According to ML-r²SCAN, Hf2ZnTi5 (Pbam) has a K0 of 107 GPa.
According to ML-r2SCAN+rVV10 with HSE06 band edges, antimonene monolayer supported on Ga(010) (remark: this method failed a lab check) has an n-type Schottky barrier height of 0.78 eV.
At the ML-DD-RSH-CAM level, a S(i) center in As6S5 (P1) (remark: further charges may be stable) shows a (+1/0) defect level above the top of the valence band of 0.47 eV.
At the ML-r²SCAN level, Sr5Mg2O8 (I4mm) shows a high-frequency dielectric constant ε∞ of 3.62.
At the ML-r²SCAN level, iron-cobalt-molybdenum-tungsten metallic glass (56 at.% Fe, 19 at.% Co, 15 at.% Mo and 10 at.% W) (remark: a learned potential made the glass) shows a density of 9.86 g/cm³.
According to ML-r2SCAN+rVV10, the (1 1 -1) facet of (TeF6)(F2) (C2/m) has an ionization energy of 10.19 eV.
At the ML-r²SCAN level, BaYCo2Ge4 (Amm2) shows a K0 of 79 GPa.
At the ML-r²SCAN level, Y2GeO5 (P21/c) shows an ε(0) of 13.3.